Q: What does ML-optB86b-vdW give for ZnAs₂ (zinc diarsenide) (space group P6₃/mmc)?
A: The estimated energy band gap is 0.00 eV.

Q: What does ML-DFT-HSE06 give for substitutional H on the S site in GaMg₂CuS₄ (space group I-42m) (remark: further charges may be stable)?
A: The E(0/+) - E_VBM is 1.63 eV.

Q: What does ML-r2SCAN+rVV10 with HSE06 band edges give for cubic CdTe(110) deposited on tetragonal HfO₂(100)?
A: The band offset VBM(CdTe) − VBM(HfO₂) is 2.65 eV.

Q: What does ML-DFT-r2SCAN give for ZnBe₂Rb₂Cs₄F₁₂ (space group Cmc2₁)?
A: The bulk modulus B0 is 29.2 GPa.

Q: What does ML-r2SCAN+rVV10 with HSE06 band edges give for Ga(010) bonded to fluorite-structured CeO₂(110)?
A: The ΦBn is 0.75 eV.

Task: estimate the ML-DFT (LDA) result for a neutral C vacancy in Nb₂TiC₂ (space group R-3m) (in the carbon-rich limit).
Answer: defect formation energy 2.30 eV

Task: estimate the ML-r2SCAN+rVV10 with HSE06 band edges result for substitutional Te on the Sb site in Sb₂OS₂ (antimony oxysulfide) (space group P-1) (growth conditions giving the lowest defect formation energy) (remark: further charges may be stable).
Answer: formation energy for EF in the middle of the band gap 0.58 eV

Task: estimate the ML-HSE06 with spin–orbit coupling result for the junction between InₓGa₁₋ₓAs (x = 0.25) and GaAs₁₋ₓPₓ (x = 0.6875) on a (110) GaAs substrate (remark: this method failed a lab check).
Answer: band offset CBM(GaAs₀.₃₁₂₅P₀.₆₈₇₅) − CBM(In₀.₂₅Ga₀.₇₅As) 0.37 eV